# Predictions of a model fitted to DFT for real and hypothetical materials

* rhombohedral BaSiF6 (11-20)/antiperovskite Na3OCl (100) heterojunction: ML-r2SCAN+rVV10 with HSE06 band edges ΔE_v (film relative to the substrate) -4.68 eV
* Zr4CuNiO10 (I4/m): ML-G0W0 with spin-orbit coupling estimated bandgap energy 2.39 eV
* Zn2NbSc (P4/mmm): ML-r2SCAN meta-GGA G-modulus 54 GPa
* V2Ca3O3S4 (P63): ML-r2SCAN+U and HSE06 high-frequency dielectric constant ε_∞ 5.23
* VNi2/O-terminated diamond (110) interface: ML-r2SCAN with HSE06 band edges (remark: this method failed a lab check) n-type Schottky barrier 3.24 eV
* W3Cd gate electrode on Al2O3, with 7 interfacial O atoms per nm²: ML-r2SCAN meta-GGA (remark: a learned potential made the glass) work of separation W_sep without relaxation 2.00 J/m2
* Pb(001) on ZnO(10−10) (wurtzite structure): ML-r2SCAN+rVV10 (remark: this method failed a lab check) work of separation 0.74 J/m2
* melt-quenched amorphous Al0.44Sr0.39Si0.17O1.39: ML-r2SCAN meta-GGA (remark: a learned potential made the glass) E_form -3.19 eV per atom